Estimated by a model fitted to DFT

Task: estimate the ML-HSE06 result for a Sn atom occupying a Sc lattice site complexed with a Cl atom occupying an O lattice site in cubic scandia (remark: shallow levels aren't counted).
Answer: Ec − ε(-/0) 0.41 eV

Task: estimate the ML-predicted HSE06 result for antisite Zn on the Ga sublattice complexed with antisite In on the Ga sublattice in monoclinic IGZO (P2/m) (chemically ordered alloy) (remark: shallow levels aren't counted).
Answer: Ec − ε(-/0) 2.34 eV